Approximate values: calculated results with some random noise added.

Turning to Al incorporated on Ge or Si sites at the boundary between the Si0.5Ge0.5 layer and the underlying Si(110) (incorporated dose: 1.19x10^14 at/cm2) (remark: the alloy is an ordered stand-in), the approximate DFT-r2SCAN segregation energy from bulk Si0.5Ge0.5 amounts to about 0.05 eV.
Next is selenium occupying germanium or silicon sites at the interface of silicon grown on (001)-oriented Si0.75Ge0.25 (incorporated dose: 1.66x10^14 at/cm2) (remark: the alloy is an ordered stand-in), where approximate DFT-HSE06 puts the segregation energy from bulk Si0.75Ge0.25 at -0.04 eV.
For reference, the approximate DFT-r2SCAN segregation energy from bulk GaAs for the Al0.25Ga0.75As/GaAs(001) heterostructure with an interfacial As atom replaced by S (incorporated dose: 0.78x10^14 at/cm2) is about -0.1 eV.
Our approximate DFT-HSE06 estimate of the segregation energy from bulk In0.5Al0.5As for substitutional Mn on the Al, Ga or In site at the In0.5Al0.5As/In0.5Ga0.5As(001) heterointerface (incorporated dose: 1.44x10^14 at/cm2) is -0.08 eV.
We report the approximate DFT-HSE06 segregation energy from bulk In0.5Ga0.5P for B in place of Ga or In at the interface of In0.5Ga0.5P on GaAs(001) (1.56×10¹⁴ per cm²) as -0.02 eV.
With exchange and correlation described by approximate DFT-r2SCAN, the energy change on moving the impurity from bulk silicon to the interface for Br as an interstitial at the interface of Si0.75Ge0.25 on Si(110) (0.6×10¹⁴ per cm²) (remark: another sort of site lies lower; the alloy is an ordered stand-in) is -0.11 eV.
